{"formula": "Ca2N/ML HfSe2 contact", "xc": "ML-r2SCAN+rVV10", "Wad (unrelaxed) [J/m2]": 1.83}
{"formula": "Pb(100)/ML antimonene contact", "xc": "ML-r2SCAN+rVV10", "Wad (unrelaxed) [J/m2]": 0.38}
{"formula": "monolayer GaSe on Rh(100)", "xc": "ML-r2SCAN+rVV10", "Wad (unrelaxed) [J/m2]": 1.29}
{"formula": "Cr(110)/ML arsenene contact", "xc": "ML-r2SCAN+rVV10", "Wad (unrelaxed) [J/m2]": 2.08}
{"formula": "monolayer SnSe2 on Al(100)", "xc": "ML-r2SCAN+rVV10", "Wad (unrelaxed) [J/m2]": 5.86}
{"formula": "ZrC(100)/ML ZrNCl contact", "xc": "ML-r2SCAN+rVV10", "Wad (unrelaxed) [J/m2]": 0.52}
{"formula": "Al(100)/ML PdSe2 contact", "xc": "ML-r2SCAN+rVV10", "Wad (unrelaxed) [J/m2]": 3.68}
{"formula": "monolayer BiOCl on Sb(01-12)", "xc": "ML-r2SCAN+rVV10", "Wad (unrelaxed) [J/m2]": 0.26}